Estimates, from a fitted model

compound | ML-estimated E_g [eV]
Na0.05K0.95BrO3, 5.20
KDy0.3Gd0.7S2, 3.69
NiWS4, 0.82
Cu5V2O8.5Bi1.5, 1.70
MgSiSbP, 1.67
CsSc2Li3Se5, 1.80
Hf0.01W0.99S2, 2.06
Sn0.9Si2.1N4, 3.51